Nb₄₅Ge₅₅ glass / ML-r2SCAN+rVV10 (remark: a learned potential made the glass) / Young's modulus of elasticity: 115 GPa
B₆₁Ti₃₉ glass (mass density 2.137 g cm⁻³) / ML-r2SCAN+rVV10 (remark: a learned potential made the glass) / Young's modulus of elasticity: 254 GPa
Ge₁₈Se₂₇Te₅₅ glass / ML-r2SCAN+rVV10 (remark: a learned potential made the glass) / Young's modulus of elasticity: 17 GPa
amorphous Si84Ni16 oxide / ML-r2SCAN+rVV10 (remark: a learned potential made the glass) / Young's modulus of elasticity: 67 GPa
21.1Y₂O₃-38.1HfO₂-15Al₂O₃-25.9ZrO₂ glass (mol%) / ML-r2SCAN+rVV10 (remark: a learned potential made the glass) / Young's modulus of elasticity: 134 GPa
35La₂O₃-28.3Ta₂O₅-33.3HfO₂-3.3Al₂O₃ glass (mol%) / ML-r2SCAN+rVV10 (remark: a learned potential made the glass) / Young's modulus of elasticity: 96 GPa
non-crystalline Nb₈₇Ta₁₃ / ML-r²SCAN (remark: a learned potential made the glass; the modulus is about 15% above a fully relaxed glass's) / Young's modulus of elasticity: 99 GPa
amorphous Si45W55 at 2.195 g/cm³ / ML-r2SCAN+rVV10 (remark: a learned potential made the glass) / Young's modulus of elasticity: 208 GPa
P₄₉H₅₁ glass (mass density 2.124 g cm⁻³) / ML-r2SCAN+rVV10 (remark: a learned potential made the glass) / Young's modulus of elasticity: 66 GPa
57.1ZnO-24.2In₂O₃-18.6MgO glass (mol%) / ML-r2SCAN+rVV10 (remark: a learned potential made the glass) / Young's modulus of elasticity: 103 GPa
58.2ZnO-25.5In₂O₃-11.3Ga₂O₃-5P₂O₅ glass (mol%) / ML-r2SCAN+rVV10 (remark: a learned potential made the glass) / Young's modulus of elasticity: 97 GPa
Sb₂₂Ge₂₁S₄₄Se₁₃ glass / ML-r2SCAN+rVV10 (remark: a learned potential made the glass) / Young's modulus of elasticity: 21 GPa
Al₀.₆Si₀.₂₆B₀.₁₄O₀.₇₁₆N₀.₆₁ glass / ML-r2SCAN+rVV10 (remark: a learned potential made the glass) / Young's modulus of elasticity: 172 GPa
amorphous Zr41Ga35Hf17Sn7 oxide / ML-r2SCAN+rVV10 (remark: a learned potential made the glass) / Young's modulus of elasticity: 131 GPa
Si₄₇H₅₃ glass (mass density 1.643 g cm⁻³) / ML-r2SCAN+rVV10 (remark: a learned potential made the glass) / Young's modulus of elasticity: 35 GPa
71.6TiO₂-23.2ZrO₂-5.3Al₂O₃ glass (mol%) / ML-r2SCAN+rVV10 (remark: a learned potential made the glass) / Young's modulus of elasticity: 131 GPa
amorphous Fe59La41 oxide / ML-r2SCAN+rVV10 (remark: a learned potential made the glass) / Young's modulus of elasticity: 85 GPa
amorphous Bi54La25Ni13Te8 oxide / ML-r2SCAN+rVV10 (remark: a learned potential made the glass) / Young's modulus of elasticity: 47 GPa
non-crystalline Al₇₉B₂₁ / ML-r²SCAN (remark: a learned potential made the glass; the modulus is about 15% above a fully relaxed glass's) / Young's modulus of elasticity: 98 GPa
amorphous Hf63Ta37 oxynitride with 50% N / ML-r2SCAN+rVV10 (remark: a learned potential made the glass) / Young's modulus of elasticity: 161 GPa
P₇Se₉₃ glass / ML-r2SCAN+rVV10 (remark: a learned potential made the glass) / Young's modulus of elasticity: 12 GPa
non-crystalline Fe₅₉Mg₃₃Zr₈ / ML-r²SCAN (remark: a learned potential made the glass; the modulus is about 15% above a fully relaxed glass's) / Young's modulus of elasticity: 84 GPa
amorphous Ta53Mo40Ba7 oxide / ML-r2SCAN+rVV10 (remark: a learned potential made the glass) / Young's modulus of elasticity: 60 GPa
As₃₅Sb₇Se₅₈ glass / ML-r2SCAN+rVV10 (remark: a learned potential made the glass) / Young's modulus of elasticity: 16 GPa